Output of a DFT surrogate for materials that may not exist.

We ran ML-DFT (r2SCAN) on a dilute Ru solute in omega-Hf and found that its ΔH_sol (elemental solute reference) is 0.36 eV. When orthorhombic CuGa2Ca3Na3 in Pbcn is calculated with ML-r2SCAN, quasi-harmonic to first order, the αV/3 at 300 K (r2SCAN) is 26.2 ×10⁻⁶ K⁻¹. We ran ML-DFT (r2SCAN) on monoclinic BaAs2S4 in Cc and found that its electronic contribution to the dielectric constant from r2SCAN is 5.98. We ran ML-r2SCAN+U on Li6Cr2O7 in Pmma (at 300 K) and found that its κL (isotopically pure) is 6.7 W m-1 K-1. When Sr2Ga5Si15Ge4 in P21212 is calculated with ML-DFT (r2SCAN), the shear elastic modulus is 54 GPa. We ran ML-r2SCAN+rVV10 on amorphous SiZnOxNy (Si:Zn = 80:20, O:N = 71:29) (remark: a learned potential made the glass) and found that its elastic modulus is 106 GPa. We ran ML-r2SCAN+rVV10 with HSE06 band edges on the P42/mnm IrO2(101)/Pnma Sb2S3(100) interface (remark: this method failed a lab check) and found that its n-type Schottky barrier height is 0.89 eV. We ran ML-r2SCAN+rVV10 with HSE06 band edges on P21 HfZrO4(001) [ferroelectric hafnia (100)] on R-3 ZnTiO3(0001) and found that its VBO (HfZrO4 relative to ZnTiO3) is -0.74 eV.